ML estimates for materials that may not exist:

When a (112̄0)-oriented surface of 6H-Ba₃Cr₂MoO₉ is calculated with ML-r²SCAN+U, the filled surface states above valence top is 0.25 eV. When a (1 0 0)-oriented surface of CaCd₂O₃ in Cmc2₁ is calculated with ML-r2SCAN, the filled surface states above valence top is 0.15 eV. When a (1 1 0)-oriented surface of Mg₃In₄O₉ in Cmm2 is calculated with ML-r2SCAN, the filled surface states above valence top is 0.32 eV. We ran ML-r2SCAN on a (0 1 0)-oriented surface of Mg₂AlSbN₄ in Pmn2₁ and found that its filled surface states above valence top is 0.17 eV. When a (0001)-oriented surface of CuZrSi₃O₉ in P6̄c2 is calculated with ML-r2SCAN, the filled surface states above valence top is 0.36 eV. We ran ML-r2SCAN on a (101̄0)-oriented surface of Ca₃(BO₃)As in P3̄m1 and found that its filled surface states above valence top is 0.46 eV. When a (1 0 1)-oriented surface of CuHF₃ in P2₁/c is calculated with ML-r2SCAN, the filled surface states above valence top is 0.25 eV. We ran ML-r2SCAN on a (0 0 1)-oriented surface of Na₂VO₂(AsO₄) in P1̄ and found that its filled surface states above valence top is 0.21 eV.